Estimates, from a fitted model

Columns: ML-estimated bandgap [eV]; ML-estimated bulk modulus B [GPa]; ML-estimated volume per atom [Å³]; ML-estimated heat of formation [eV/atom]; ML-estimated electronic permittivity
Rb0.98Tl0.02NbSe2O7 is 4.0 29.3 16.21 -1.76 3.71
Eu2InSbSe5 is 1.4 44.1 27.4 -1.28 9.5
Al1.88Ti0.12O3 is 5.2 213 9.11 -3.44 3.16
CeBrO is 3.1 53 21.3 -3.29 3.92
BaNbSe2As is 0.56 53 25.6 -1.31 10.5
EuScAgS3 is 1.8 64 21.0 -1.79 7.3
Cs2TeF6 is 5.1 15.7 20.7 -2.58 2.25
KGeAs is 0.9 35.7 27.4 -0.41 8.9
CaIn2Sb2 is 0.22 44.2 30.9 -0.51 14.7
Sn0.96Ge0.04ZrSe3 is 1.0 31.8 26.2 -1.07 10.4
Al0.13Ga0.87N is 3.6 200 11.37 -0.84 4.93
K2VAgS1.2Se2.8 is 1.5 19.7 28.0 -0.92 5.2
ZnPS is 1.7 53 19.06 -0.61 8.2
Cd2Re2Se6.79Sb0.21 is 0.8 49.1 24.0 -0.42 10.3
MoWSe3.9S0.1 is 1.6 47.9 20.2 -0.71 12.8
Dy2Cd2S5 is 2.6 64 24.3 -1.61 5.7
Cs2Na0.25Li0.75ScI6 is 3.1 13.7 41.3 -1.62 3.69
GaAs0.14P0.86 is 2.1 84 20.6 -0.50 9.3
Sr2InBiSe5 is 1.8 43.2 28.3 -1.28 7.5
LiGa(SiSe3)2 is 2.9 32.8 24.2 -0.79 5.8
RbSbO3 is 4.1 68 16.20 -1.84 2.96
LiSe2Y is 2.9 42.3 23.3 -1.93 5.7
TbIn2P3O12 is 4.7 98 12.53 -2.69 2.93
Nd2S2O7 is 6.0 87 13.31 -2.69 3.40
Ba2Zn3S5 is 3.2 55 23.0 -1.60 5.5
CaLa2S2F4 is 3.2 91 17.32 -3.64 4.19
B4Te5H2 (Pnma) is 2.1 17.2 23.9 0.02 6.6
Mn0.95Sr0.05S2 is 1.9 61 19.28 -0.77 7.8
YGa0.021H1.6O0.679 is 2.3 85 11.39 -1.77 5.2
LiCu3Ti2O6 is 2.3 125 11.36 -2.16 6.3
BeZn2CdGa4Te10 is 1.7 39.0 29.1 -0.47 8.4
Cs2AgBi0.9Sb0.1Br6 is 2.1 23.7 36.2 -1.26 4.83